Surrogate-model predictions

{"compound": "Ca(111)–V2C(110) interface", "method": "estimated r2SCAN+rVV10", "remark": "this method has passed no lab check, and failed one on pairs that react", "work of separation [J/m²]": 2.27}
{"compound": "orthorhombic W2C(101) on tetragonal Ti5Si4(100)", "method": "estimated r2SCAN+rVV10", "work of separation [J/m²]": 4.87}
{"compound": "P4/mmm BaNb7O9(001) on P4/mbm V3B2(100)", "method": "estimated r2SCAN+rVV10", "work of separation [J/m²]": 2.86}
{"compound": "P6/mmm MgB2(10-10) on R-3m NaInSe2(11-20)", "method": "estimated r2SCAN+rVV10", "remark": "this method failed a lab check: work of separation", "work of separation [J/m²]": 1.31}